Estimates for ideal, clean interfaces

crystal  method  work of separation [J/m²]
PtSi(101) (Pnma) deposited on TaB(010) (Cmcm)  ML-estimated r2SCAN+rVV10  4.6